Calculated results with some random noise added

Task: estimate the approximate HSE06 result for Si substituting for Hf directly beside a single Al atom replacing Hf in polar orthorhombic HfO2.
Answer: binding energy (positive if they attract) (Fermi level at mid-gap) 0.73 eV

Task: estimate the approximate HSE06 result for a nearest-neighbor pair of interstitial H and a B_C substitution in 4H-SiC.
Answer: stabilization energy of the pair in B_C(-1) + H_i(+1) → B_C–H_i(0) 1.83 eV